Neural-network predictions for real and hypothetical materials:

ScAl7O12 (R-3), nitrogen interstitial defect by an ML model of the study of a defect (r²SCAN, against HSE06's band edges) (remark: further charges may be stable) -> E_f(defect) at EF = (EV + EC)/2 for the most favorable chemical potentials 7.4 eV
MgZn2Te3 (Cc), interstitial F by an ML model of the study of a defect (r²SCAN+rVV10, against HSE06's band edges) (remark: further charges may be stable) -> E_f(defect) at EF = (EV + EC)/2 for the most favorable chemical potentials 1.0 eV
BeTe (P63mc), Bi on Te's site by an ML model of the study of a defect (r²SCAN+rVV10, against HSE06's band edges, with one trapped carrier's self-interaction removed) (remark: further charges may be stable) -> E_f(defect) at EF = (EV + EC)/2 for the most favorable chemical potentials 0.7 eV
SnTi3O8 (I-42m), selenium interstitial defect by an ML model of the study of a defect (r²SCAN, against HSE06's band edges) (remark: further charges may be stable) -> E_f(defect) at EF = (EV + EC)/2 for the most favorable chemical potentials 2.7 eV
Rb3ScNb2O8 (P-3m1), substitutional nitrogen impurity at the oxygen site, at the allowed chemical potentials that minimize its formation energy by ML-r²SCAN with HSE06 band edges (remark: further charges may be stable) -> energy of defect formation with the Fermi level at the gap centre 2.2 eV
Ca2In2(B2O5)(BO3)2 (C2/c), Dy on In's site, in the growth that favours it most by ML-r²SCAN with HSE06 band edges (remark: further charges may be stable) -> energy of defect formation with the Fermi level at the gap centre 0.2 eV
magnesium metaphosphate (MgP2O6) (C2/c), substitutional lithium impurity at the magnesium site, at the allowed chemical potentials that minimize its formation energy by ML-r²SCAN with HSE06 band edges (remark: further charges may be stable) -> energy of defect formation with the Fermi level at the gap centre -0.5 eV
Cs4(SH)2Se (I4/mmm), interstitial S, in the growth that favours it most by ML-r²SCAN+rVV10 with HSE06 band edges (remark: further charges may be stable) -> energy of defect formation with the Fermi level at the gap centre 0.9 eV
strontium hafnium sulfide (SrHfS3) (Pnma), substitutional phosphorus impurity at the sulfur site, at the allowed chemical potentials that minimize its formation energy by ML-r²SCAN with HSE06 band edges (remark: further charges may be stable) -> energy of defect formation with the Fermi level at the gap centre 1.5 eV
ZnBeSe2 (Pca21), interstitial Se, in the growth that favours it most by ML-r²SCAN with HSE06 band edges (remark: further charges may be stable) -> energy of defect formation with the Fermi level at the gap centre 2.8 eV
ScIn3N4 (P6_3mc), indium self-interstitial, at the allowed chemical potentials that minimize its formation energy by ML-r²SCAN with HSE06 band edges (remark: further charges may be stable) -> energy of defect formation with the Fermi level at the gap centre 2.3 eV
BaYAgSe3 (Cmcm), substitutional nitrogen impurity at the selenium site, at the allowed chemical potentials that minimize its formation energy by ML-r²SCAN+rVV10 with HSE06 band edges (remark: further charges may be stable) -> energy of defect formation with the Fermi level at the gap centre 2.8 eV
CdZnTe2 (I-42d), Te on Zn's site, in the growth that favours it most by ML-r²SCAN+rVV10 with HSE06 band edges (remark: further charges may be stable) -> energy of defect formation with the Fermi level at the gap centre 1.7 eV
MgZrN2 (R-3m), substitutional niobium impurity at the zirconium site, at the allowed chemical potentials that minimize its formation energy by ML-r²SCAN with HSE06 band edges (remark: further charges may be stable) -> energy of defect formation with the Fermi level at the gap centre -0.2 eV
Mg2Sn2AsP3 (C2), substitutional titanium impurity at the magnesium site, at the allowed chemical potentials that minimize its formation energy by ML-r²SCAN with HSE06 band edges (remark: further charges may be stable) -> energy of defect formation with the Fermi level at the gap centre 1.8 eV
cubic hafnium pyrovanadate (Pa-3), substitutional chlorine impurity at the oxygen site, at the allowed chemical potentials that minimize its formation energy by ML-r²SCAN with HSE06 band edges (remark: further charges may be stable) -> energy of defect formation with the Fermi level at the gap centre 0.1 eV